Estimated by a model fitted to DFT

| compound | theory | remark | result |
|---|---|---|---|
| LuS(100) (Fm-3m) grown on ZrPtGe(100) (Pnma) | ML-r2SCAN+rVV10 | - | work of interfacial separation 2.27 J/m^2 |
| Mo2C(010) (Pbcn) grown on Mo5Si3(110) (I4/mcm) | ML-r2SCAN+rVV10 | - | work of interfacial separation 4.34 J/m^2 |
| NbSe2(0001) (P63/mmc) grown on CoGa(111) (Pm-3m) | ML-r2SCAN+rVV10 | - | work of interfacial separation 1.85 J/m^2 |
| Cmc21 Si2N2O(110) on C2/c Ta2O5(110) | ML-r2SCAN+rVV10 | - | work of interfacial separation 1.68 J/m^2 |
| interface between AgMg(110) and ZrO2(100) (polar orthorhombic hafnia structure) | ML-r2SCAN+rVV10 | this method failed a lab check: a work of adhesion's change between two substrates | work of separation (WoS) 1.03 J/m^2 |
| Be(0001) on ZnGa2O4(001) (spinel structure) | ML-r2SCAN+rVV10 | this method failed a lab check: a work of adhesion's change between two substrates | work of separation (WoS) 1.06 J/m^2 |
| Pt(100) (Fm-3m) grown on NbB(010) (Cmcm) | ML-r2SCAN+rVV10 | - | work of interfacial separation 5.86 J/m^2 |
| ZnF2(101) (P42/mnm) grown on GeTe(11-20) (R3m) | ML-r2SCAN+rVV10 | - | work of interfacial separation 0.4 J/m^2 |
| CuAlO2(10-10) (P63/mmc) grown on RbLaS2(0001) (R-3m) | ML-r2SCAN+rVV10 | - | work of interfacial separation 0.26 J/m^2 |
| Ni3C(01-12) (R-3c) grown on TbZn(110) (Pm-3m) | ML-r2SCAN+rVV10 | - | work of interfacial separation 3.67 J/m^2 |
| ThTe(111) (Pm-3m) grown on LaTe(100) (Fm-3m) | ML-r2SCAN+rVV10 | - | work of interfacial separation 1.23 J/m^2 |
| ZrSi2(010) (Cmcm) grown on Ni2Ge(100) (Pnma) | ML-r2SCAN+rVV10 | - | work of interfacial separation 4.05 J/m^2 |
| Rh2P(111) (Fm-3m) grown on TaAs2(10-1) (C2/m) | ML-r2SCAN+rVV10 | - | work of interfacial separation 1.88 J/m^2 |
| CoSi(111) (P213) grown on TmTl(111) (Pm-3m) | ML-r2SCAN+rVV10 | - | work of interfacial separation 3.14 J/m^2 |
| CuAl2(211) (I4/mcm) grown on TbN(100) (Fm-3m) | ML-r2SCAN+rVV10 | this method failed a lab check: work of separation | work of interfacial separation 1.81 J/m^2 |
| Ni3Sn4(001) (C2/m) grown on Zr2InN(0001) (P63/mmc) | ML-r2SCAN+rVV10 | - | work of interfacial separation 3.8 J/m^2 |
| TmAu(100) (Pm-3m) grown on Mn5Ge3(10-10) (P63/mcm) | ML-r2SCAN+rVV10 | - | work of interfacial separation 2.76 J/m^2 |
| CrB4(101) (Pnnm) grown on Sr3Ti2O7(001) (I4/mmm) | ML-r2SCAN+rVV10 | this method failed a lab check: work of separation | work of interfacial separation 0.96 J/m^2 |
| Ru(0001) (P63/mmc) grown on Zr2Ni(110) (I4/mcm) | ML-r2SCAN+rVV10 | - | work of interfacial separation 5.08 J/m^2 |
| NdHg(111) (Pm-3m) grown on CoSi2(110) (Fm-3m) | ML-r2SCAN+rVV10 | - | work of interfacial separation 2.67 J/m^2 |
| P42/mmc PtS(101) on R-3m CdCN2(01-12) | ML-r2SCAN+rVV10 | - | work of interfacial separation 0.81 J/m^2 |
| InTe(111) (Fm-3m) grown on C(0001) (P63/mmc) | ML-r2SCAN+rVV10 | - | work of interfacial separation 0.33 J/m^2 |
| C2/m Nb2Se(001) on Fm-3m Ag(110) | ML-r2SCAN+rVV10 | - | work of interfacial separation 1.21 J/m^2 |
| TiSi2(021) (Cmcm) grown on CuAu3(110) (Pm-3m) | ML-r2SCAN+rVV10 | - | work of interfacial separation 2.62 J/m^2 |
| interface between Mg(0001) and SrO(001) (rock salt structure) | ML-r2SCAN+rVV10 | this method failed a lab check: a work of adhesion's change between two substrates | work of separation (WoS) 0.6 J/m^2 |
| Pm-3m FeCo(110) on Pmmn Cu3Al(021) | ML-r2SCAN+rVV10 | - | work of interfacial separation 3.42 J/m^2 |
| Ni3S2(10-11) (R32) grown on LaTe(100) (Fm-3m) | ML-r2SCAN+rVV10 | - | work of interfacial separation 1.57 J/m^2 |
| VTc(100) (Pm-3m) grown on HfO2(11-1) (P21/c) | ML-r2SCAN+rVV10 | this method failed a lab check: work of separation | work of interfacial separation 2.77 J/m^2 |
| Ir(111) on NiSi2(111) (fluorite structure) | ML-r2SCAN+rVV10 | this method has passed no lab check, and failed one on pairs that react | work of separation (WoS) 4.25 J/m^2 |
| P4/mmm Ba2Nb5O9(001) on F-43m CdTe(100) | ML-r2SCAN+rVV10 | this method failed a lab check: work of separation | work of interfacial separation 0.93 J/m^2 |
| Co2MnGa(111) (Fm-3m) grown on BiSe2(10-1) (C2/m) | ML-r2SCAN+rVV10 | this method failed a lab check: work of separation | work of interfacial separation 2.51 J/m^2 |
| NiO(100) (Fm-3m) grown on GdTaO4(001) (P2/c) | ML-r2SCAN+rVV10 | - | work of interfacial separation 1.02 J/m^2 |